A fitted model's guesses for real and hypothetical materials (not first-principles results)

| Compound | Symmetry | Theory | Ideal solar cell efficiency η (thickness L = 0.5 μm, direct absorption) [%] |
|---|---|---|---|
| rhombohedral PtLi<sub>8</sub>S<sub>6</sub> | R-3, no. 148 | ML-r2SCAN shifted to the HSE06 gap | 8.2 |
| Sr4AsI5 | C2/m | ML-r2SCAN+rVV10 shifted to the HSE06 gap | 7.6 |
| triclinic Cr<sub>2</sub>TlNaS<sub>4</sub>O<sub>4</sub> | P-1, no. 2 | ML-r2SCAN shifted to the HSE06 gap | 21.2 |
| tetragonal Ti<sub>2</sub>BaO<sub>4</sub> | I4<sub>1</sub>/a, no. 88 | ML-r2SCAN+U shifted to the HSE06 gap | 15.4 |